These notes report only estimates from a machine-learned model of what the named methods would give, not calculations or measurements. Some random noise has been added.

Q: What is the estimated HSE E_b (energy released on pairing) for neutral pair from neutral constituents for the As_Te–Hᵢ complex in ZnTe? A: about 2.9 eV.
The short answer is that the estimated HSE binding energy (positive if they attract) (between neutral defects) for interstitial Ni next to interstitial Ta in 3C-SiC (F-43m) is about 1.5 eV.
The estimated r²SCAN value of the relaxed separation work (lower of the values for leaving the impurity on the film or on the substrate) for Au(111) bonded to BaO-terminated BaZrO₃(001) with 9.7 atoms/nm² of C in between (remark: not checked against measurements) is 0.60 J m-2.
In this work, the relaxed work of separation (cost per unit area of detaching the film, with the impurity on the more favourable face) for an overlayer of Cu(001) on VSi-terminated V₃Si(001) with O at 0.15 monolayer coverage at the buried interface (remark: this method has passed no lab check, and failed one on pairs that react) at the estimated r²SCAN+rVV10 level is 2.91 J m-2.
The estimated HSE prediction for the pairing energy (neutral pair from neutral constituents, energy cost of separating the pair) of the S–Pt complex (S$_\text{i}$–Pt$_\text{i}$) in diamond-cubic Ge is 0.8 eV.
Within the estimated r²SCAN approximation, the relaxed separation energy per unit area for the In(101)/TiSi-terminated Ti₅Si₃(0001) stack with N at a dose of 9.1e14 cm^-2 between the layers (remark: not checked against measurements) takes the value about 0.8 J m-2.
Here the binding energy (positive if they attract) (between neutral defects) for Ni on Ge's site next to P on Ge's site in zinc-blende SiGe (F-43m, an ordered alloy) is given by estimated HSE as 1.2 eV.
System: the Pb(111)/La₂SiO₅(100) interface after the addition of F at a dose of 1.3e15 cm^-2 (remark: this method failed a lab check: a work of adhesion's change between two substrates); functional: estimated r²SCAN+rVV10; relaxed work of adhesion: about 1.3 J m-2.
The relaxed work of separation (impurity left on the energetically preferred surface) for an overlayer of RuAl(110) on Mg-terminated KMgF₃(001) with Zr impurities at 1.1e15 cm⁻² at the buried interface (remark: this method failed a lab check: a work of adhesion's change between two substrates), according to estimated r²SCAN+rVV10, is 0.8 J m-2.
The estimated HSE functional places the binding energy E$_{b}$ (neutral pair from neutral constituents, positive = bound) for Zr on Si's site next to interstitial Hf in zinc-blende SiGe (F-43m, an ordered alloy) at about 1.60 eV.
Property: relaxed film-substrate work of separation; system: a layer of Cu(111) on a substrate of TiN(001) with B at 2.8 atoms per nm² sandwiched between them (remark: this method has passed no lab check, and failed one on pairs that react); estimated r²SCAN+rVV10 value: 2.7 J m-2.
Question: For a vacancy decorated with one In and three C on adjacent substitutional sites in diamond-cubic germanium (Fd-3m) (remark: all defects neutral), what is the overall binding energy in estimated HSE? Answer: about 1.09 eV.
Estimated HSE binding energy (neutral defects, energy cost of separating the pair) for Cl on Ge's site next to W on Ge's site in diamond-cubic Ge (Fd-3m): about 1.82 eV.
